# ML estimates

Hf3Si2 on GaN(000-1) by ML-r2SCAN meta-GGA → areal energy density of the interface 0.0 J m⁻²
Pm-3m YMg(100) on Fm-3m MoN(100) by ML-r2SCAN+rVV10 (remark: this method failed a lab check) → ideal work of separation 2.9 J m⁻²
Au4CuSi in P2/m by ML-r2SCAN meta-GGA → formation energy 0.0 eV atom⁻¹
CrCs8N4Sb14 in C2, No. 5 by ML-r2SCAN+rVV10 → formation energy -0.4 eV atom⁻¹